{"formula": "Cr2Tc2C3 (chromium technetium carbide)", "sg": "P63/mmc", "case": "(10-13)-oriented surface", "xc": "ML-r²SCAN", "work function [eV]": 4.53}
{"formula": "Mn15BeZnCu3O21", "sg": "C2/m", "xc": "ML-r2SCAN+U+rVV10", "m_h* [m_0]": 4.3}
{"formula": "yttrium gallium garnet (Y3Ga5O12)", "case": "point defect Mg_Y", "xc": "ML-DD-RSH-CAM", "remark": "further charges may be stable", "trap level E_t − E_v (0/−) [eV]": 2.19}
{"formula": "a-Hf9Ga7Se84", "xc": "ML-r²SCAN", "remark": "a learned potential made the glass", "ε_s": 11.1}
{"formula": "Sr5ZnO6 (strontium zinc oxide)", "sg": "C2/m", "xc": "ML-r²SCAN", "clamped-ion permittivity ε_∞ computed with the r2SCAN functional": 3.77}
{"formula": "NbFeIrZn intermetallic", "sg": "F-43m", "case": "(110)-oriented surface", "xc": "ML-r²SCAN", "γ_surf [J/m²]": 2.19}
{"formula": "SrAl3CdSb9Mo6", "sg": "P-4m2", "xc": "ML-r2SCAN+rVV10", "predicted E_g [eV]": 0.00}
{"formula": "amorphous Sb19Te68S13", "xc": "ML-r2SCAN+D3", "remark": "a learned potential made the glass", "predicted E_g excluding tail states [eV]": 0.91}
{"formula": "BaHf0.25Ti0.75O3/AgTa0.75Nb0.25O3 heterojunction on a (001) SrZr0.5Ti0.5O3 substrate", "xc": "an ML model of a dielectric-dependent hybrid + spin-orbit coupling", "remark": "this method failed a lab check", "E_v(BaHf0.25Ti0.75O3) - E_v(AgTa0.75Nb0.25O3) [eV]": -0.55}
{"formula": "SiO2 with a crystalline Ir3Cu overlayer", "xc": "ML-r²SCAN", "remark": "a learned potential made the glass", "rigid work of separation [J/m²]": 0.54}
{"formula": "Ba0.5Sr0.5HfO3/Ba0.5Ca0.5HfO3 heterojunction on a (001) Sr0.5Pb0.5Hf0.25Sn0.75O3 substrate", "xc": "an ML model of a dielectric-dependent hybrid + spin-orbit coupling", "remark": "this method failed a lab check", "E_c(Ba0.5Ca0.5HfO3) - E_c(Ba0.5Sr0.5HfO3) [eV]": -0.01}
{"formula": "VFeIr2Pd5Rh6", "sg": "Pm", "xc": "ML-r²SCAN", "free-carrier plasma frequency [eV]": 3.58}